ML-DD-RSH-CAM predicts that Li on Ca's site in Ca2Si (space group Pnma) (remark: further charges may be stable) has a charge-state transition level (0/-) referenced to the VBM of 0.00 eV.

an ML model of a dielectric-dependent hybrid with spin–orbit coupling gives β-(Al<sub>0.375</sub>Ga<sub>0.625</sub>)<sub>2</sub>O<sub>3</sub>/β-AlGaO<sub>3</sub>, (−201) orientation, at the in-plane lattice constant of β-Al<sub>1.5</sub>In<sub>0.5</sub>O<sub>3</sub> (remark: this method failed a lab check) a valence band lineup (β-Al<sub>0.75</sub>Ga<sub>1.25</sub>O<sub>3</sub> measured from β-AlGaO<sub>3</sub>) of 0.07 eV.

ML-r2SCAN with HSE06 band edges predicts that Cu<sub>Ge</sub> in Cu<sub>4</sub>Ge<sub>3</sub>AsN<sub>9</sub>O<sub>3</sub> (space group No. 25) (optimal growth conditions for forming the defect) (remark: further charges may be stable) has a formation energy with the Fermi level at midgap of 2.46 eV.

ML-r2SCAN predicts that α-Ga<sub>2</sub>O<sub>3</sub>(0001) contacted by MnSi has an interface energy of 0.98 J m-2.

ML-r2SCAN+rVV10 with HSE06 band edges predicts that the P-3m1 MgI<sub>2</sub>(0001)/F-43m GaP(111)B interface has a valence band lineup (MgI<sub>2</sub> measured from GaP) of -2.46 eV.

ML-HSE06 predicts that the (0001) surface of GdIn(BO3)2 (space group R-3) (from the bulk band edges) has an IP of 7.22 eV.

ML-DD-RSH-CAM with spin-orbit coupling predicts that Sn<sub>4</sub>Ga<sub>2</sub>O<sub>11</sub> (space group No. 2) has an estimated E<sub>gap</sub> of 4.62 eV.

ML-r2SCAN gives Ba and S on each other's sites in Ba2GeS15 (space group C2) (charge: 0) a formation energy of a pair of neighbouring anti-site defects of 2.63 eV.

ML-r2SCAN predicts that ScNi3Ge2 (space group P63/mmc) has an electron-phonon resistivity at 300 K of 18.1 μΩ·cm.

ML-r2SCAN predicts that Pb<sub>8</sub>Si<sub>5</sub>Ti<sub>3</sub>O<sub>24</sub> (space group No. 6) has an electron effective mass m* of 3.2 m_0.

ML-r2SCAN+rVV10 predicts that PtS<sub>2</sub> monolayer/VN(100) has an unrelaxed work of adhesion of 0.95 J m-2.

ML-r2SCAN0 gives lithium oxide (space group No. 225) an ε(0) of 6.8.

ML-r2SCAN predicts that Al<sub>2</sub>Zr<sub>3</sub> (space group No. 194) (remark: without LO-TO splitting) has a top zone-centre optical mode of 363 cm-1.

ML-r2SCAN predicts that CrTe<sub>6</sub>As<sub>8</sub>W<sub>3</sub>Se<sub>2</sub> (space group No. 1) has an isotopically pure average lattice thermal conductivity at 300 K (r2SCAN, BTE) of 5.8 W/(m K).

ML-HSE06 gives ScPO<sub>3</sub> (space group No. 160) an electronic part of the relative permittivity (ε<sub>el</sub>) of 3.17.

ML-r2SCAN+rVV10 predicts that amorphous Ge44As56 (remark: a learned potential made the glass) has a mass per unit volume of 5.06 g/cm^3.

ML-r2SCAN with hybrid band edges gives a film of a-AlO<sub>1.29</sub>N<sub>0.14</sub> on WSe<sub>2</sub> monolayer (remark: a learned potential made the glass; this method failed a lab check) a conduction band offset (Al<sub>1</sub>O<sub>1.29</sub>N<sub>0.14</sub> relative to WSe<sub>2</sub>) of 1.23 eV.

ML-r2SCAN+rVV10 with HSE06 band edges predicts that monolayer α-In2Se3 (tetrahedral In down) on Mo(110) (remark: this method failed a lab check) has a Φ<sub>Bn</sub> of 0.50 eV.

ML-r2SCAN predicts that non-crystalline Co-Hf-P-Fe (12 at.% Hf, 12 at.% P and 5 at.% Fe, balance Co) (remark: a learned potential made the glass) has a mass per unit volume of 9.63 g/cm^3.

ML-r2SCAN predicts that Zr<sub>3</sub>AsSi<sub>3</sub> (space group No. 12) has a plasma frequency of 2.77 eV.

ML-r2SCAN+rVV10 with HSE06 band edges predicts that Pm-3m TmTl(110) on top of I4<sub>1</sub>/amd ScPO<sub>4</sub>(100) (remark: this method failed a lab check; 4f levels left out) has a Φ<sub>Bn</sub> of 1.31 eV.

ML-r2SCAN predicts that a (211) slab of WCaRa<sub>2</sub>O<sub>6</sub> (space group No. 87) (from the bulk band edges) has an IP of 5.24 eV.

ML-r2SCAN gives Mg-Si-Sc-O glass (cation ratio Mg:Si:Sc = 50:43:7) (remark: a learned potential made the glass) an energy of formation of -2.99 eV atom⁻¹.

ML-r2SCAN predicts that Si-Al-Y-O glass (cation ratio Si:Al:Y = 39:33:28) (remark: a learned potential made the glass) has an energy of formation of -3.24 eV atom⁻¹.

ML-r2SCAN gives paired O-on-Ge and Ge-on-O antisites in germanium dioxide (space group No. 122) (charge: 0) a formation energy of a pair of neighbouring anti-site defects of 10.77 eV.

ML-r2SCAN+rVV10 predicts that Ag(111) deposited on MgF<sub>2</sub>(101) (remark: this method failed a lab check) has an interface separation energy of 0.44 J m-2.

ML-r2SCAN+rVV10 gives Gd<sub>2</sub>RbCsS<sub>4</sub> (space group No. 62) a ΔH<sub>f</sub> of -2.12 eV atom⁻¹.

ML-DD-RSH-CAM gives Cl on S's site in Sc2S3 (space group C2/m) (remark: further charges may be stable) a charge-state transition level (+/0) referenced to the VBM of 2.19 eV.

ML-r2SCAN with HSE06 band edges predicts that MnSi on β-Ga2O3(100) (remark: this method failed a lab check) has a Φ<sub>Bn</sub> of 0.24 eV.

ML-PBEsol gives MgNi2O4 (space group Fd-3m) an electron-phonon resistivity at 300 K of 59 μΩ·cm.

ML-r2SCAN+rVV10 with HSE06 band edges gives R3m RbIO3(11-20) on Pnnm InS(010), fit 3 a valence band lineup (RbIO<sub>3</sub> measured from InS) of -1.62 eV.

ML-r2SCAN with hybrid band edges gives a film of a-Sn<sub>0.9</sub>Lu<sub>0.1</sub>O<sub>1.05</sub> on GaN (remark: a learned potential made the glass; this method failed a lab check) a conduction band offset (Sn<sub>0.9</sub>Lu<sub>0.1</sub>O<sub>1.05</sub> relative to GaN) of -0.32 eV.